formula; space group; functional; remark; result
G-phase Zr6Co16Ge7 (110) surface; -; ML-RPBE; -; DFT-RPBE adsorption energy E_ads of O -2.4 eV
Se9H19B10O; P-1; ML-HSE06; -; predicted band-gap energy 2.8 eV
crystalline Zr3WN4/a-Al2O3 interface, with 2 interfacial O atoms per nm²; -; ML-r2SCAN; "a learned potential made the glass; this method failed a lab check"; metal gate effective work function 3.8 eV
Mg2SiO4 (magnesium orthosilicate); C2/m, #12; ML-r²SCANh; -; optical dielectric constant 2.8
LiSb2S4; Fd-3m, #227; ML-r²SCAN+rVV10; -; plasma frequency ωp 2.2 eV
Li2CdSrAsP; P3m1; ML-r2SCAN; -; effective hole mass 0.4 m₀
Pr2Eu2Sc2O9; P2_1/m, #11; ML-r²SCANh; -; static εr 23
Cs2AgInF6; Fm-3m; ML-r²SCAN, quasi-harmonic to first order; -; r²SCAN orientation-averaged coefficient of linear thermal expansion at 300 K 20 10⁻⁶/K
BL Nb2PdSe6; -; ML-r²SCAN+rVV10; this method failed a lab check; interlayer separation energy 0.35 J/m^2
RuRh3Fe16Al4; P3m1; ML-PBEsol; -; resistivity ρ at 300 K 40 micro-ohm cm
melt-quenched amorphous As0.32O0.68; -; ML-r²SCAN+D3; a learned potential made the glass; predicted band gap Eg excluding band-tail states 3.2 eV
NaCaBO3; Pc, #7; ML-r2SCAN; -; predicted band-gap energy 4.6 eV
β-Al0.5Ga1.5O3/β-Al0.5In0.5GaO3 interface, coherently strained to (001)-oriented β-Al1.25In0.25Ga0.5O3; -; an ML model of a dielectric-dependent hybrid + SOC; this method failed a lab check; conduction band offset Ec(β-Al0.5In0.5GaO3) − Ec(β-Al0.5Ga1.5O3) -0.5 eV
Mo(110) (Im-3m)/PtO2(110) (Pnnm) interface; -; ML-r²SCAN+rVV10 with HSE06 band edges; this method failed a lab check; n-SBH 1.0 eV
Mo5Zn3C (11-20) surface; P6_3/mcm, #193; ML-r2SCAN; -; WF 4.6 eV
PGeBO6; P312, #149; ML-r2SCAN; without LO-TO splitting; maximum zone-center phonon frequency (no LO-TO splitting) 1086 1/cm